Estimated by a model fitted to DFT

Interstitial vanadium next to interstitial Li in monoclinic HfO2 in #14 was studied in estimated HSE, where its association energy for Fermi energy at mid-gap (positive if bound) equals -0.31 eV.
Within estimated HSE06, interstitial Hf in the +2 charge state in AlN (wurtzite) is found to have a migration energy of 1.91 eV.
Within estimated HSE06, S occupying one C site immediately neighbouring an interstitial Cr atom in diamond is found to have a binding energy of the pair in charge state -2 of 3.27 eV.
Indium migration by the interstitial mechanism in ZrSiO4 in I41/amd (zircon-type, charge +1) was studied in surrogate r2SCAN, where its rate-limiting migration barrier equals 0.18 eV.
Sr on Al's site next to interstitial F in θ-Al2O3 was studied in surrogate HSE06 (remark: shallow levels aren't counted), where its transition level above valence band (+2/+1) equals 0.14 eV.
The first-neighbour pair formed by Pt substituting for C and the V_Si defect in 4H-SiC was studied in estimated HSE06, where its fixed-charge binding energy (q = 0) equals 5.88 eV.
Mg on the Ga site paired with a Sr atom occupying a Ga site in β-Ga2O3 was studied in ML-predicted HSE06 (remark: shallow levels aren't counted), where its thermodynamic -1/-2 level above the valence band equals 1.54 eV.